# Machine-learning estimates for possibly hypothetical materials

Calculations on the (100) surface of LaAl6CoGe4 in P4/nmm with ML-r2SCAN meta-GGA yield a WF of 4.19 eV.

With ML-r2SCAN meta-GGA, we obtain for a (001)-oriented surface of orthorhombic IrSr2Ba6 in Pmna a WF of 2.34 eV.

With ML-r2SCAN+rVV10, we obtain for a (210)-oriented surface of cubic In2Pt in Fm-3m a WF of 4.33 eV.

With ML-r2SCAN+rVV10, we obtain for a (210)-oriented surface of cubic AlSc3N in Pm-3m a WF of 3.39 eV.

With ML-DFT (PBEsol), we obtain for the (01-14) surface of Hf4GeAs3 in P-3m1 a WF of 4.00 eV.

With ML-r2SCAN meta-GGA, we obtain for a (11-20)-oriented surface of rhombohedral InFe in R-3m a WF of 4.21 eV.

With ML-r2SCAN+rVV10, we obtain for the (20-21) surface of W5Co in P-3m1 a WF of 4.45 eV.

With ML-r2SCAN+D4, we obtain for the (10-2) surface of TaS3 in P21/m a WF of 5.10 eV.